Machine-learning estimates, not calculations

Pb(111) on PbWO4(101) (scheelite structure) by surrogate r²SCAN+rVV10 (remark: this method failed a lab check: a work of adhesion's change between two substrates) → interface separation energy 0.39 J/m2
tetragonal Nb$_5$Se$_4$(110)/rhombohedral NaInSe$_2$(11-20) interface by surrogate r²SCAN+rVV10 (remark: this method failed a lab check: work of separation) → work of separation per unit area 0.91 J/m2